Values estimated by a neural network for real and hypothetical materials

ML-HSE06 run on Sr3LaNi2O8 (Pmn21, no. 31) finished: estimated VBM–CBM gap = 0.00 eV
ML-r2SCAN run on ordered Si0.8Ge0.2 (R3m, no. 160) finished: direction-averaged coefficient of linear thermal expansion (CLTE) at 300 K = 3.8 ppm/K
ML-r²SCAN+rVV10 with HSE06 band edges run on Pnma GeS(001) on P-3m1 Sm2O2S(0001) (remark: 4f levels left out) finished: valence band step from Sm2O2S to GeS = 1.43 eV
ML-r2SCAN run on Mg dissolved in Ti at 600 K finished: GB segregation free energy = -0.17 eV
ML-r2SCAN run on TlScW2O8(100) slab (P2/c, no. 13) finished: surface energy = 0.21 J/m²
ML-HSE06 run on yttrium monosilicate (C2/c, no. 15) finished: low-frequency dielectric constant = 10.8
ML-r2SCAN run on Ti3Sb on an a-ZrO2 substrate, with 7 O/nm² at the interface (remark: a learned potential made the glass; this method failed a lab check) finished: effective work function = 3.71 eV
ML-r2SCAN run on CoPt3 (Pm-3m, no. 221), neutral vacancy on the cobalt sublattice, Co-rich finished: energy of formation = 1.11 eV
ML-r2SCAN run on CoZn2Si (P1) finished: shear modulus μ = 67 GPa
ML-r²SCAN with HSE06 band edges run on AgZn2AlS4 (I-42m, no. 121), magnesium substitutional on aluminum (remark: further charges may be stable) finished: (0/-) thermodynamic transition level above the valence band edge = 0.45 eV
ML-HSE06+D3 run on CsSc3InAg3Te8 (P1, no. 1) finished: electronic part of the relative permittivity (εel) = 8.1
ML-r²SCAN+U run on YSnO(BO3) (C2/c) finished: electron effective mass m* = 1.08 mₑ